Q: What does ML-HSE06 give for a Cr2SiO4(010) slab (space group #70) (from the bulk band edges)?
A: The VBM depth below vacuum is 6.71 eV.

Task: estimate the ML-r2SCAN result for a LiFePO4(010) slab (space group #62) (from the bulk band edges).
Answer: VBM depth below vacuum 4.85 eV

Task: estimate the ML-HSE06 result for a FeGa2GeO6(310) slab (space group #15) (from the bulk band edges).
Answer: VBM depth below vacuum 6.02 eV

Q: What does ML-r2SCAN give for a Rb3LaSb2O6(0001) slab (space group #164) (from the bulk band edges)?
A: The VBM depth below vacuum is 3.70 eV.

Task: estimate the ML-r2SCAN result for a KLi3PbO4(010) slab (space group #2) (from the bulk band edges).
Answer: VBM depth below vacuum 4.64 eV

Q: What does ML-r2SCAN give for a HfZrO4(001) slab (space group #2) (from the bulk band edges)?
A: The VBM depth below vacuum is 7.60 eV.

Q: What does ML-r2SCAN+U give for the (0001) surface of TlGa(SO4)2 (space group R-3c) (from the bulk band edges)?
A: The VBM depth below vacuum is 6.64 eV.

Q: What does ML-r2SCAN give for the (130) surface of BaMoO4 (space group I41/a) (from the bulk band edges)?
A: The VBM depth below vacuum is 7.40 eV.

Task: estimate the ML-HSE06 result for a Sc3AlO6(10-10) slab (space group #148) (from the bulk band edges).
Answer: VBM depth below vacuum 6.90 eV

Q: What does ML-HSE06 give for a Sr6Sc2Al4O15(001) slab (space group #5) (from the bulk band edges)?
A: The VBM depth below vacuum is 5.58 eV.

Task: estimate the ML-HSE06 result for the (010) surface of Cu2Ta8O21 (space group C2/m) (from the bulk band edges).
Answer: VBM depth below vacuum 6.71 eV

Task: estimate the ML-r2SCAN result for a Li2NiO3(102) slab (space group #70) (from the bulk band edges).
Answer: VBM depth below vacuum 6.14 eV